A fitted model's guesses for possibly hypothetical materials

Q: What does ML-r2SCAN give for the zirconium nitride ZrN2 in I4/mmm?
A: The elastic tensor component C33 is 458 GPa.

Task: estimate the ML-r2SCAN result for intermetallic Zn4Au2Ga in P4/m.
Answer: density of states at the Fermi level 0.24 per eV per atom

Q: What does ML-r2SCAN give for intermetallic FeRh6In5 in Cmmm?
A: The modulus of hydrostatic compression is 179 GPa.

Q: What does ML-r2SCAN give for intermetallic Ba2MgTi6 in P-3m1?
A: The interband ε2 averaged over 800–2500 nm is 38.

Q: What does ML-r²SCAN+rVV10 give for FIRb in I4/mmm?
A: The basal-plane hole effective mass is 2.5 mₑ.

Q: What does ML-HSE06 + spin-orbit coupling give for the In0.375Al0.25Ga0.375P–GaAs heterointerface on a (001) GaAs substrate?
A: The predicted Eg(second layer) is 1.3 eV.

Q: What does ML-r²SCAN+rVV10 and r²SCAN give for GeMoO4 in Cm?
A: The stabilisation energy of the electron polaron is 143 meV.

Task: estimate the ML-r2SCAN result for ONi6Sb6 in Immm.
Answer: predicted band-gap energy (incl. SOC) 0.0 eV

Task: estimate the ML-r²SCAN+U and HSE06 result for NiTiF6 in R-3.
Answer: wavenumber of the most intense infrared band 554 cm-1

Task: estimate the ML-r2SCAN result for the chromium carbide Cr3C in Pm-3m.
Answer: logarithmic volume derivative of the magnetic moment 6.2

Q: What does ML-r2SCAN give for Al2AuBa4In12Zn in P4mm?
A: The unscreened plasma energy (minimum over polarisation directions) is 2.3 eV.

Q: What does ML-r2SCAN give for Mn2CSb in Pnma?
A: The E(lowest non-FM order) − E(FM) is -92 meV per magnetic atom.

Task: estimate the ML-r2SCAN result for the magnesium copper mercury fluoride MgCuHg2F8 in P-1.
Answer: predicted smallest direct band-gap energy Eg,dir 1.6 eV

Task: estimate the ML-HSE06 result for AsISe in Pnma.
Answer: electronic dipole polarizability 16 Å³ per formula unit

Q: What does ML-r2SCAN give for intermetallic CaAgPd4In2 in R-3m?
A: The crystal binding energy relative to isolated atoms is 3.8 eV/atom.

Q: What does ML-r2SCAN give for Bi2O9Te2 in Cc?
A: The effective LO phonon energy ħω_LO is 51 meV.

Q: What does ML-DD-RSH-CAM give for the point defect Li_Sr in barium strontium fluoride BaSr3F8 in Pm-3m (remark: further charges may be stable)?
A: The Ec − ε(1+/0) is 8.5 eV.

Q: What does ML-r2SCAN give for V9Ba2S2 in I-4m2 (remark: probably metallic, and in good metals electrons carry most of the heat)?
A: The minimum phonon thermal conductivity is 0.75 W/(m K).

Task: estimate the ML-r2SCAN result for intermetallic Ba4Mg3Co12Ni18 in P6/mmm (remark: probably metallic, and in good metals electrons carry most of the heat).
Answer: minimum phonon thermal conductivity 0.9 W/(m K)

Q: What does ML-r2SCAN give for calcium dihydride in Pa-3?
A: The total magnetic moment per atom is 0.00 Bohr magnetons per atom.

Q: What does ML-r2SCAN give for intermetallic Ca8AuSn2 in C2/m?
A: The density of states at the Fermi level with spin-orbit coupling is 0.43 per eV per atom.

Q: What does ML-r2SCAN give for HfTiAg2Ge4 in P4mm?
A: The ε2 at 5 eV excluding the intraband (Drude) term is 10.

Q: What does ML-r2SCAN give for CdSc2Se4 in I-4?
A: The maximum d33 over all directions is 5 pC/N.

Q: What does ML-r2SCAN give for the molybdenum manganese sulfide MoMn2S4 in F-43m?
A: The crystal binding energy relative to isolated atoms is 4.2 eV/atom.

Task: estimate the ML-r²SCAN+rVV10 result for Ge6H6LiNbO3S in P21/c.
Answer: elastic tensor component C66 12 GPa

Q: What does ML-r2SCAN give for intermetallic Ca3Sn2Rh in I-4?
A: The ρ0λ along the best axis is 20 ×10⁻¹⁶ Ω m².

Q: What does ML-r2SCAN give for the cesium barium calcium fluoride Cs12Ba4CaF24 in P-3m1?
A: The atomic volume is 25 Å3/atom.

Q: What does ML-r2SCAN give for intermetallic Al5CoNi3Pt3 in P-31m?
A: The universal anisotropy index A^U is 1.4.

Task: estimate the ML-r²SCAN+U result for CaCo2O8P2 in R-3.
Answer: zero-point energy (ZPE) 85 meV atom⁻¹

Task: estimate the ML-r2SCAN result for Ga2Rh3 in I4/mmm.
Answer: rms band velocity at the Fermi level 4.9 ×10⁵ m/s

Task: estimate the ML-r²SCAN and HSE06 result for the beryllium manganese sulfide Be4MnS5 in C2/m.
Answer: refractive index n 2.3

Q: What does ML-HSE06 give for As3O8Rb3S4Si3 in Pm?
A: The predicted smallest direct band-gap energy Eg,dir is 4.3 eV.